Estimated by a model fitted to DFT

## sinoite (N2OSi2), substitutional zinc on the silicon site adjacent to substitutional calcium on the silicon site
estimated HSE06 results
remark: shallow levels aren't counted
E(-/2-) - E_VBM: 2.29 eV

## cubic In2O3, interstitial iron adjacent to substitutional carbon on the oxygen site
estimated HSE06 results
remark: shallow levels aren't counted
E(8+/6+) - E_VBM: 0.8 eV

## monoclinic HfO2 [P21/c], N on O's site next to interstitial Na
ML-estimated HSE06 results
remark: shallow levels aren't counted
E(5+/3+) - E_VBM: 1.22 eV

## 3C-SiC [F-43m], Te on Si's site next to vanadium (V, which isn't a vacancy) on Si's site
ML-HSE06 results
remark: shallow levels aren't counted
E(2+/+) - E_VBM: 1.07 eV

## alpha-Al2O3 [R-3c], Hf on Al's site next to Sn on Al's site
ML-estimated HSE06 results
remark: shallow levels aren't counted
E(-/2-) - E_VBM: 7.46 eV

## β-Ga2O3 [C2/m], Nb on Ga's site next to Ti on Ga's site
surrogate HSE06 results
remark: shallow levels aren't counted
E(+/0) - E_VBM: 3.71 eV

## zincblende SZn, interstitial oxygen adjacent to a missing sulfur atom
surrogate HSE06 results
remark: shallow levels aren't counted
E(2+/0) - E_VBM: 0.96 eV

## 2H-AlN, substitutional titanium on the aluminum site adjacent to substitutional carbon on the aluminum site
surrogate HSE06 results
remark: shallow levels aren't counted
E(+/0) - E_VBM: 3.45 eV

## cubic Y2O3 [Ia-3], W on Y's site next to interstitial N
ML-predicted HSE06 results
remark: shallow levels aren't counted
E(0/-) - E_VBM: 3.8 eV

## zinc-blende InP [F-43m], interstitial Cu next to interstitial P
estimated HSE06 results
remark: shallow levels aren't counted
E(2+/+) - E_VBM: 0.59 eV

## α-GaN, native nitrogen interstitial adjacent to substitutional beryllium on the gallium site
ML-estimated HSE06 results
remark: shallow levels aren't counted
E(+/0) - E_VBM: 1.03 eV

## β-N4Si3, missing silicon atom adjacent to substitutional hafnium on the silicon site
ML-HSE06 results
remark: shallow levels aren't counted
E(-/2-) - E_VBM: 1.83 eV

## diamond-cubic Ge, interstitial hydrogen adjacent to a substitutional chlorine impurity
surrogate HSE06 results
remark: shallow levels aren't counted
E(+/0) - E_VBM: 0.45 eV

## 2H-MoS2 [P63/mmc], Ca on Mo's site next to interstitial C
estimated HSE06 results
remark: shallow levels aren't counted
E(0/-) - E_VBM: 1.24 eV

## C [Fd-3m], interstitial potassium adjacent to a substitutional oxygen impurity
surrogate HSE06 results
remark: shallow levels aren't counted
E(+/0) - E_VBM: 2.34 eV

## wurtzite OZn, substitutional tantalum on the zinc site adjacent to substitutional scandium on the zinc site
ML-HSE06 results
remark: shallow levels aren't counted
E(3+/2+) - E_VBM: 1.7 eV

## monoclinic O2Zr, substitutional tellurium on the oxygen site adjacent to substitutional selenium on the oxygen site
ML-predicted HSE06 results
remark: shallow levels aren't counted
E(0/-) - E_VBM: 5.06 eV

## rocksalt MgO, substitutional tellurium on the oxygen site adjacent to substitutional lithium on the magnesium site
ML-estimated HSE06 results
remark: shallow levels aren't counted
E(3+/2+) - E_VBM: 0.98 eV

## zincblende GeSi, substitutional magnesium on the germanium site adjacent to substitutional boron on the silicon site, an ordered alloy
ML-estimated HSE06 results
remark: shallow levels aren't counted
E(0/-) - E_VBM: 0.17 eV

## hexagonal La2O3 [P-3m1], P on O's site next to Sr on La's site
estimated HSE06 results
remark: shallow levels aren't counted
E(2+/0) - E_VBM: 2.6 eV

## zircon (O4SiZr), substitutional magnesium on the zirconium site adjacent to substitutional aluminum on the silicon site
estimated HSE06 results
remark: shallow levels aren't counted
E(+/0) - E_VBM: 0.35 eV

## h-BN [P63/mmc], substitutional tungsten on the boron site adjacent to substitutional indium on the boron site
estimated HSE06 results
remark: shallow levels aren't counted
E(3+/2+) - E_VBM: 0.81 eV

## zincblende AsGa [F-43m], interstitial chlorine adjacent to a missing arsenic atom
estimated HSE06 results
remark: shallow levels aren't counted
E(0/-) - E_VBM: 1.08 eV

## HfO4Zr [Pc], substitutional lithium on the hafnium site adjacent to substitutional lanthanum on the hafnium site, an ordered alloy
surrogate HSE06 results
remark: shallow levels aren't counted
E(-/2-) - E_VBM: 1.44 eV